Surrogate-model predictions

Calculations on substitutional manganese on the cadmium site adjacent to substitutional potassium on the cadmium site in zinc-blende CdTe with ML-estimated hybrid DFT (HSE06) (remark: shallow levels aren't counted) yield a (1-/0) level's depth below the conduction band minimum of 0.97 eV.
With ML-predicted hybrid DFT (HSE06), we obtain for substitutional sodium on the silicon site adjacent to substitutional carbon on the silicon site in α-quartz SiO₂ in P3₂21, no. 154 (remark: shallow levels aren't counted) a (1-/0) level's depth below the conduction band minimum of 5.64 eV.
With ML-estimated hybrid DFT (HSE06), we obtain for a nitrogen interstitial defect adjacent to a hydrogen interstitial defect in monoclinic ZrO₂ (remark: shallow levels aren't counted) a (2+/3+) level's depth below the conduction band minimum of 3.49 eV.
With ML-hybrid DFT (HSE06), we obtain for a vacant aluminum site adjacent to substitutional arsenic on the nitrogen site in w-AlN (remark: shallow levels aren't counted) a (3+/4+) level's depth below the conduction band minimum of 5.27 eV.